SiAlYON glass (24.4 at.% Si, 6.1 at.% Al, 5.4 at.% Y, 60.3 at.% O and 3.8 at.% N) by ML-HSE (remark: a learned potential made the glass) => estimated band gap including tail states 5.23 eV
S-Sb glass (38 at.% Sb, balance S) by ML-r2SCAN+D3 (remark: a learned potential made the glass) => estimated band gap excluding tail states 1.75 eV
silicon tantalum oxide glass (Ta/(Si+Ta) = 0.28) by ML-r²SCAN (remark: a learned potential made the glass) => estimated band gap including tail states 4.21 eV
SiYON glass (30.8 at.% Si, 4.2 at.% Y, 59.1 at.% O and 5.8 at.% N) by ML-r²SCAN (remark: a learned potential made the glass) => estimated band gap including tail states 4.08 eV
SiTiScON glass (28.2 at.% Si, 4.2 at.% Ti, 2.4 at.% Sc, 58.7 at.% O and 6.5 at.% N) by ML-r²SCAN (remark: a learned potential made the glass) => estimated band gap including tail states 2.63 eV
Te-Ge-Al-S glass (31 at.% Ge, 14 at.% Al and 10 at.% S, balance Te) by ML-HSE (remark: a learned potential made the glass) => estimated band gap excluding tail states 1.61 eV
silicon magnesium oxide glass (Si0.96Mg0.04O1.96) by ML-HSE (remark: a learned potential made the glass) => estimated band gap including tail states 6.13 eV
S-Ge-Si-Te-Sb glass (29 at.% Ge, 20 at.% Si, 10 at.% Te and 7 at.% Sb, balance S) by ML-r2SCAN+D3 (remark: a learned potential made the glass) => estimated band gap excluding tail states 1.46 eV